Machine-learning estimates, not calculations

polar orthorhombic hafnium oxide, Cuᵢ migration, net charge 0
functional: ML-predicted HSE
migration barrier: 1.24 eV

wurtzite AlN (P63mc), vacancy of N next to a vacancy of N
functional: ML-estimated HSE
E_b (positive means attraction) for (V_N-V_N)[+5] from V_N[+2] + V_N[+3]: -1.88 eV

zinc-blende ZnSe (F-43m), Si on Zn's site next to a vacancy of Se
functional: surrogate HSE
E_b (positive means attraction) for n-type limit, E_F = E_c: 1.51 eV

alpha-quartz silica (P3₂21, no. 154), gallium-tin pair (Ga_Si–Sn_Si)
functional: estimated HSE
remark: shallow levels aren't counted
acceptor ionization energy (0/-1): 1.58 eV